compound, theory, remark, electron barrier [eV]
"Mo(111) (Im-3m) on Zn2SiO4(21-31) (R-3), coincidence cell 3", ML-r2SCAN+rVV10 with HSE06 band edges, this method failed a lab check, 1.17
TaB2(10-12) (P6/mmm) on BaTiO3(100) (P4mm), ML-r2SCAN+rVV10 with HSE06 band edges, this method failed a lab check, 0.26
"AuZn(100) (Pm-3m) on LaAlO3(110) (Pm-3m), coincidence cell 3", ML-r2SCAN+rVV10 with HSE06 band edges, this method failed a lab check, 0.90
Nb(110) (Im-3m) on KMgH3(110) (Pm-3m), ML-r2SCAN+rVV10 with HSE06 band edges, this method failed a lab check, 0.53
"MgPd(111) (Pm-3m) on Ca3SiO(110) (Pnma), coincidence cell 3", ML-r2SCAN+rVV10 with HSE06 band edges, this method failed a lab check, 0.78
"Fe(110) (Im-3m) on MgO2H2(0001) (P-3m1), coincidence cell 2", ML-r2SCAN+rVV10 with HSE06 band edges, this method failed a lab check, 4.77
Fm-3m Pt(110) on I41/amd ScVO4(101), ML-r2SCAN+rVV10 with HSE06 band edges, this method failed a lab check, 0.96
"Pm-3m PrCd(110) on F-43m ScPdSb(110), fit 2", ML-r2SCAN+rVV10 with HSE06 band edges, this method failed a lab check; 4f levels left out, 0.37
Pt(111) (Fm-3m) on BN(110) (F-43m), ML-r2SCAN+rVV10 with HSE06 band edges, this method failed a lab check, 3.24
Pm-3m SrHg(110) on Fm-3m MgSe(100), ML-r2SCAN+rVV10 with HSE06 band edges, this method failed a lab check, 0.33
Fm-3m Rh(110) on R-3c Al6Ge5(10-11), ML-r2SCAN+rVV10 with HSE06 band edges, this method failed a lab check, 0.65
Pm(0001) (P63/mmc) on SiO2(101) (I-42d), ML-r2SCAN+rVV10 with HSE06 band edges, this method failed a lab check; 4f levels left out, 2.05
"Al(100) (Fm-3m) on SrZrO3(010) (Pnma), coincidence cell 3", ML-r2SCAN+rVV10 with HSE06 band edges, this method failed a lab check, 1.08
Cmc21 MoP2(111) on R-3m RbLaS2(0001), ML-r2SCAN+rVV10 with HSE06 band edges, this method failed a lab check, 3.12
C2/c Cu6Sn5(001) on C2/m MgV2O6(10-1), ML-r2SCAN+rVV10 with HSE06 band edges, this method failed a lab check, 0.54
Pd2Si(10-10) (P-62m) on RbDyS2(0001) (R-3m), ML-r2SCAN+rVV10 with HSE06 band edges, this method failed a lab check; 4f levels left out, 2.96
NiAl(110) (Pm-3m) on Te3SeO8(001) (P-1), ML-r2SCAN+rVV10 with HSE06 band edges, this method failed a lab check, 1.25
PrH2(110) (Fm-3m) on La4Ti3O12(01-12) (R-3), ML-r2SCAN+rVV10 with HSE06 band edges, this method failed a lab check; 4f levels left out, 0.54
HgIn(01-12) (R-3m) on YTaO4(001) (P2/c), ML-r2SCAN+rVV10 with HSE06 band edges, this method failed a lab check, 0.89
K(100) (Im-3m) on BaSnF6(11-20) (R-3), ML-r2SCAN+rVV10 with HSE06 band edges, this method failed a lab check, 0.27
Fm-3m Ag(111) on Pnma MoO3(100), ML-r2SCAN+rVV10 with HSE06 band edges, this method failed a lab check, 0.28
Co2Si(101) (Pnma) on SiC2N4(111) (Pn-3m), ML-r2SCAN+rVV10 with HSE06 band edges, this method failed a lab check, 3.00
Fd-3m HfMo2(100) on P42/mnm ZnSb2O6(101), ML-r2SCAN+rVV10 with HSE06 band edges, this method failed a lab check, -0.45
P63/mmc Ti(0001) on Cmc21 Sr2Nb2O7(010), ML-r2SCAN+rVV10 with HSE06 band edges, this method failed a lab check, -0.02